# Predictions of a model fitted to DFT for real and hypothetical materials

Compound	Theory	ρ [g cm⁻³]
amorphous Al–Ti–La–O–N (39.5 at.% Al, 3.1 at.% Ti, 1.3 at.% La, 33.7 at.% O and 22.4 at.% N)	an ML model of a learned potential	3.25
Te-Ta-O glass (cation ratio Te:Ta = 73:27)	an ML model of a learned potential	5.19
amorphous Mg49Al30Ti12C9 oxide	an ML model of a learned potential	3.10
amorphous As15Ge22Sb11S52	an ML model of a learned potential	3.47